Q: What does ML-r²SCAN+U and HSE06 give for Hf14Ti2FeO32 in #2?
A: The high-frequency relative permittivity is 4.5.

Q: What does ML-r²SCAN give for Li2Cd2(SO4)3 in P212121?
A: The m_e* is 0.6 mₑ.

Task: estimate the ML model of a learned potential result for Se77Sb16S7 glass.
Answer: ρ_mass 4.5 g/cm3

Q: What does ML-r²SCAN give for a neutral Sr vacancy in Ba3SrTi4O12 in I4mm (Sr-rich)?
A: The ΔE_f is 9.6 eV.

Q: What does an ML model of the study of adsorption in HSE06+D4 (starting from r²SCAN's structures) give for the (021) BiRu2O4 surface in #65?
A: The ΔE_ads(OH) at the HSE06-D4 level is -0.1 eV.

Q: What does ML-r²SCAN give for Mn3IrBe in P4mm?
A: The E_f is -0.3 eV per atom.

Task: estimate the ML-r²SCAN result for La11Mg9Zn4 in Cmmm.
Answer: predicted band gap 0.0 eV

Q: What does ML-r²SCAN+rVV10 give for SrMo2TeO9 in #4 (temperature: 300)?
A: The κ_L (avg., isotopically pure, 300 K, r2SCAN-BTE) is 1.2 W m-1 K-1.

Q: What does ML-r²SCAN+rVV10 with HSE06 band edges give for the Ta2Se/MoSi2N4 monolayer contact (remark: this method failed a lab check)?
A: The n-type Schottky barrier height is 0.3 eV.

Task: estimate the ML-HSE result for SrIn2Se4 in #13.
Answer: high-frequency relative permittivity 6.0

Q: What does ML-HSE give for Se57Si30Te13 glass (remark: a learned potential made the glass)?
A: The predicted band gap excluding tail states is 2.6 eV.

Q: What does ML-r²SCAN+rVV10 give for Te41As30Sb29 glass (remark: a learned potential made the glass)?
A: The mass density ρ_m is 5.7 g/cm3.

Task: estimate the ML-r²SCAN+rVV10 with HSE06 band edges result for ZnF2 (100) (rutile structure) covered by Y (0001).
Answer: n-type Schottky barrier height 0.7 eV

Task: estimate the ML-r²SCAN+U on a learned potential's paths result for migration of the calcium interstitial in γ-dicalcium germanate (ion charge: 2, path: the easiest).
Answer: migration barrier 0.6 eV

Task: estimate the ML-r²SCAN+rVV10 result for B0.87H0.13 glass (ρ = 2.298 g/cm³) (remark: a learned potential made the glass).
Answer: E 333 GPa

Task: estimate the ML-HSE06 with spin-orbit coupling result for NaLi3In8S12Cl4 in #121.
Answer: predicted band gap 2.4 eV